Estimates, from a fitted model

# ML-estimated Young modulus [GPa]; ML-estimated highest optical phonon frequency [meV]; ML-estimated incompressibility [GPa]; ML-estimated melting temperature T_m [kelvin]
Pd0.05Pt0.95: 169 24.7 286 2000
Pr4Ge4MoO17: 122 111 118 1600
Pr4Fe2P5 [P-3m1, #164]: 128 41.7 90 1800
Zn126Rh13: 124 29.8 98 970
EuPd4Si12: 108 54.7 120 1300
Hf0.2Nb0.8B2: 540 103 280 3300
TaTiV: 106 36.3 142 1900
Zr4Co4Si7: 274 56.1 168 2000
WC0.94Hf0.06: 588 87.6 386 3200
KC0.297In0.033N0.58: 23.5 198 23.7 820
EuYb2TaO7: 205 97.8 160 2400
Ni4Sb4.74Sn7.26: 103 26.0 84 890
Zr0.55Y0.45O1.926: 232 97.4 170 2500
Rb6Bi4O9: 34.1 73.9 25.7 960
MgTiFe11: 179 44.6 137 1500
Mg0.15Cd0.85: 52 21.9 48.5 610
Cr2Ge0.05C2.95N6: 116 265 87 1200
Ce3Co2B2N3: 206 110 161 1900
O7Sc0.2Si2Yb1.8: 189 129 152 2200
HZrFN: 122 217 76 1200
Ti0.6Zr0.4B2: 551 106 241 3400
Zr7Nb3C7B3: 385 92.9 214 3100
Pt1.6Mn0.4Si: 171 48.9 199 1400
LaOs: 79 29.5 99 1800
Tb2NiGe2: 141 29.4 97 1700
Dy5Ge6Mn5Al12Fe4: 160 46.5 107 1400
Eu0.96Sr0.04: 19.2 13.2 11.9 1000
NbC0.241Co0.723: 245 68.4 240 1700
P2Pd5 [Pnma, #62]: 94 45.6 162 1300
LiAg2: 53 33.2 63 910
La2V: 42.7 23.9 37.1 1100
BaSrGe: 37.8 18.8 28.7 1400